Values estimated by a neural network for real and hypothetical materials.

| formula | symmetry | system | functional | remark | result |
|---|---|---|---|---|---|
| BiPt5Se3 | Pc | (100) surface | an ML model of the study of adsorption in HSE06 (starting from r²SCAN's structures) | - | DFT-HSE06 adsorption energy of atomic fluorine 0.6 eV |
| 1L-MoSi2N4 in contact with Os (0001) | - | - | ML-r²SCAN+rVV10 with HSE06 band edges | this method failed a lab check | Schottky barrier Φn 1.0 eV |
| UCo2Ga | P21/m | neutral U vacancy, U-rich | ML-r2SCAN | - | defect formation enthalpy ΔHf 3.0 eV |
| BaCa5Ag2 | Immm | - | ML-r2SCAN | - | shear modulus of elasticity 9 GPa |